Estimated by a model fitted to DFT

| compound | functional | remark | ideal work of separation [J m-2] |
|---|---|---|---|
| FeAl3Si2(001)/YPo(100) interface | surrogate r²SCAN+rVV10 | - | 1.86 |
| I4/mmm Pt2Si(101) on Pnma Nb2C(100) | surrogate r²SCAN+rVV10 | - | 3.6 |
| ScSi(010)/BaB2Se6(001) interface | surrogate r²SCAN+rVV10 | this method failed a lab check: work of separation | 1.48 |
| P4/mmm MnPt(110) on P63mc InN(11-20) | surrogate r²SCAN+rVV10 | this method failed a lab check: work of separation | 2.37 |